Surrogate-model predictions

Within ML-estimated r2SCAN+rVV10, Nb2C (100) deposited on NbAu2 (10-11) is found to have a work of separation of 3.6 J/m².
Ti2GaN (0001) deposited on YIr2 (111) was studied in ML-estimated r2SCAN+rVV10, where its work of separation equals 4.2 J/m².